At the ML-r²SCAN on a learned potential's paths level, Scᵢ migration in Sc₅Ge₂Te₂ (Cmce) (path: the easiest) shows an Em of 0.6 eV.
At the ML-HSE06 on a learned potential's paths level, Co migration by the vacancy mechanism in Co2SnO4 (P4122) (charge: 2, path: the easiest) shows an Em of 0.7 eV.
At the ML-r²SCAN+rVV10 on a learned potential's paths level, Sr vacancy migration in strontium tin phosphide (Sr₅Sn₂P₆) (Pbam) (ion charge: 2, path: the easiest) shows an Em of 0.7 eV.
According to ML-HSE06 on a learned potential's paths, Caᵢ migration in calcium hafnium titanium oxide (Ca₄HfTi₃O₁₂) (I4mm) (ion charge: 2, path: the easiest) has an Em of 0.5 eV.
At the ML-r²SCAN+U on a learned potential's paths level, Ga vacancy migration in silver gallium aluminum oxide (Ag₂GaAlO₄) (Pc) (ion charge: 2, path: the easiest) shows an Em of 1.2 eV.
At the ML-r²SCAN on a learned potential's paths level, O vacancy migration in Cs₄Sb₂O₅ (Cm) (ion charge: -2, path: the easiest) shows an Em of 0.6 eV.
At the ML-r²SCAN on a learned potential's paths level, Co migration by the vacancy mechanism in Co (P63/mmc) (path: the easiest) shows an Em of 0.8 eV.
According to ML-r²SCAN on a learned potential's paths, Ru vacancy migration in ZrSc₃Ti₂Ru₂ intermetallic (Pm) (path: the easiest) has an Em of 2.0 eV.
According to ML-r²SCAN on a learned potential's paths, N migration by the interstitial mechanism in ScIn4N5 (P3m1) (path: the easiest) has an Em of 1.6 eV.
At the ML-r²SCAN+U on a learned potential's paths level, Gdᵢ migration in gadolinium aluminum nickel oxide (Gd₄Al₂Ni₄O₁₃) (P2₁) (ion charge: 3, path: the easiest) shows an Em of 1.6 eV.
At the ML-r²SCAN+rVV10 on a learned potential's paths level, O vacancy migration in zirconium oxide (ZrO₂) (P3̄m1) (ion charge: -2, path: the easiest) shows an Em of 0.8 eV.
According to ML-r²SCAN on a learned potential's paths, C migration by the vacancy mechanism in RuPbC2 (P4/mmm) (path: the easiest) has an Em of 1.5 eV.